Estimates, from a fitted model

Each compound, then its ML-estimated Debye temperature θ_D [K]
Pd2Sb: 192
PdSiZr: 440
AuCr2: 321
Mn2Pt: 332
P-6 Co12Sn7Y2: 335
Eu5(SiPd)2: 187
AlLaPt: 212
Ir2CB2: 322
Ba3O6PtZn: 324
La0.04Pr0.96N: 383
Al4Ge2LaRh: 372
P63/mmc CeCrSi3: 367
Co3CrSe6: 289
P-31m AsSe3Si: 194
DyPd0.74In0.44Bi1.32: 176
Cr12Cu2P7: 483
Eu7Na5Sn11: 179
Rb0.96Cs0.04: 54.5
Pt2RbSe6: 170
FeGeRh2: 331
CdEuSn2Sr2: 206
Fe1.5Ni0.5As: 329
Li3Mg2O6Sb: 637
Pnma MnP3: 618